Estimates, from a fitted model

# ML-estimated band gap [electron-volts]
lutetium yttrium vanadium oxide Lu0.19Y0.81VO4 | 3.7
lithium indium silver sulfide LiIn2AgS4 | 2.4
rubidium gallium arsenide Rb3GaAs2 | 1.1
Fe0.84Co0.16Se | 0.79
LuPSe4 (C2/m) | 1.9
Mg9As4N10 | 3.5
NiRe2H8Se12 | 1.2
RbNbSe2S7 | 1.8
sodium zinc tin selenide Na2Zn4Sn2Se9 | 2.0
GdKGeSe4 | 2.3
Ba2.82Mg0.18Gd2Sb4S16 | 2.1
Li5SbS3Br2 | 2.7
K3YGe2O7 | 5.1
HgCr2S3.76Se0.24 | 1.3
MnBiTeRhO8 | 1.3
S0.01Te0.99 | 0.37
FeSb(SO3)3 | 2.8
BeB2O4 | 9.5
lithium ytterbium oxide Li8Yb6O49 | 2.2
Li2SnTe0.4Se0.6O6 (Pnn2) | 4.0
barium mercury lead selenide BaHgPbSe3 | 1.6
lutetium dysprosium vanadium oxide Lu0.6Dy0.4VO4 | 3.6
Rb2Ga1.84In0.16S5 | 3.0
lutetium bromide LuBr3 (R-3, No. 148) | 5.2